Approximate values from a learned model (not calculations).

We ran ML-HSE06 hybrid DFT on rhombohedral Be3 Fe11 Na9 O24 [R3] and found that its estimated minimum vertical gap between the valence and conduction bands is 3.49 eV.
We ran ML-r2SCAN meta-GGA on orthorhombic Mg$_3$WN$_4$ (magnesium tungsten nitride) [Pnma] and found that its volumetric mass density is 5.16 g/cm3.
When Li5NaO2Se [P4/mmm] is calculated with ML-r2SCAN+rVV10, the hole eff. mass (ab plane) is 1.18 m0.
We ran ML-r2SCAN meta-GGA on tetragonal BaPd$_4$SnSe$_2$ (barium palladium tin selenide) [P4/mmm] and found that its bare Drude plasma energy is 3.19 eV.
When hexagonal Al3 Au1 Ni1 Pt3 Si1 [P-6] is calculated with ML-r2SCAN meta-GGA, the Young's modulus is 147 GPa.
When orthorhombic Al1 Ca2 Na2 O12 P3 [Iba2] is calculated with ML-r2SCAN meta-GGA, the cohesive energy per atom is 5.59 eV atom⁻¹.
We ran ML-r2SCAN+rVV10 on monoclinic CaPb$_3$Si$_6$ (calcium lead silicide) [P2$_1$/m] and found that its K is 52 GPa.
When RbHTeOF4 [P21] is calculated with ML-r2SCAN meta-GGA, the phonon contribution to the Helmholtz free energy (T = 1000 K) is -293 meV/atom.
When rhombohedral Al6 O12 Te1 [R-3] is calculated with ML-r2SCAN meta-GGA, the intensity of the strongest infrared line is 3864 km/mol.
We ran ML-r2SCAN+rVV10 on triclinic C$_{16}$H$_{22}$Ga$_3$N$_2$O$_{20}$P$_4$ [P-1] and found that its cohesive energy per atom is 4.92 eV atom⁻¹.
We ran ML-r2SCAN+rVV10 on tetragonal CaAlAs (calcium aluminum arsenide) [P4/nmm] and found that its imaginary part of the interband dielectric function at 1.25 eV is 8.2.
We ran ML-r2SCAN meta-GGA on MgNb3O [Pma2] and found that its elastic tensor component C$_{66}$ is 64.6 GPa.